Rough figures, taken from calculations and perturbed at random.

This section concerns N replacing As at the interface between AlAs and the GaAs(001) substrate (0.78·10¹⁴ at./cm²), whose E(solute at interface) − E(solute in bulk GaAs) in approximate r2SCAN is about -1.3 eV.
The approximate HSE06 prediction for the ΔE_seg (bulk Si → interface) of Pb substituting for Ge or Si at the Si/Si0.75Ge0.25(001) interface (1.66·10¹⁴ at./cm²) (remark: the alloy is an ordered stand-in) is about 0.1 eV.
For Zn in place of Al, Ga or In at the interface of In0.5Al0.5As on In0.5Ga0.5As(001) (1.44×10¹⁴ per cm²), the E(solute at interface) − E(solute in bulk In0.5Al0.5As) at the approximate r2SCAN level of theory is -0.14 eV.
The approximate r2SCAN result for the E(solute at interface) − E(solute in bulk Si0.75Ge0.25) of the Si/Si0.75Ge0.25(001) heterojunction with H incorporated interstitially at the interface (1.66·10¹⁴ at./cm²) (remark: the alloy is an ordered stand-in) is about 0.0 eV.
Checked the approximate r2SCAN E(solute at interface) − E(solute in bulk Al0.5Ga0.5As) for P replacing As at the interface between Al0.5Ga0.5As and the GaAs(001) substrate (0.78·10¹⁴ at./cm²) and got 0.0 eV.
We report the approximate r2SCAN E(solute at interface) − E(solute in bulk Al0.25Ga0.75N) for the Al0.25Ga0.75N/GaN(0001) heterojunction with an interfacial Cu interstitial (0.95·10¹⁴ at./cm²) as about 0.0 eV.
The ΔE_seg (bulk Si → interface) obtained with approximate r2SCAN for the Si/Si0.75Ge0.25(001) heterojunction with Br incorporated interstitially at the interface (0.83·10¹⁴ at./cm²) (remark: the alloy is an ordered stand-in) is 0.00 eV.
The approximate HSE06 number for the ΔE_seg (bulk Si → interface) of Si0.75Ge0.25 on (001) Si with Te substitution for either Ge or Si at the interface (1.69·10¹⁴ at./cm²) (remark: the alloy is an ordered stand-in) is about -0.07 eV.
We consider P in place of As at the interface of Al0.25Ga0.75As on GaAs(001) (1.56×10¹⁴ per cm²), for which the approximate HSE06 E(solute at interface) − E(solute in bulk Al0.25Ga0.75As) is about -0.02 eV.
The value we adopt for the approximate r2SCAN E(solute at interface) − E(solute in bulk GaN) of As replacing N at the interface between Al0.25Ga0.75N and the GaN(0001) substrate (2.85·10¹⁴ at./cm²) is -0.11 eV.
For reference, the approximate r2SCAN E(solute at interface) − E(solute in bulk In0.5Ga0.5As) for S incorporated on As or P sites at the In0.5Ga0.5As/InP(001) heterojunction interface (0.72·10¹⁴ at./cm²) is 0.0 eV.
